# Properties predicted by machine learning for real and hypothetical materials

| Crystal | Space group | Method | Remark | Result |
|---|---|---|---|---|
| C9H13NO10 | P-1 | ML-r²SCAN | - | shear modulus μ 9 GPa |
| Sn0.9Si0.1O2/In2AsP gate stack | - | ML-r²SCAN with hybrid band edges | a learned potential made the glass; this method failed a lab check | Ec(Sn0.9Si0.1O2) - Ec(In2AsP) -0.1 eV |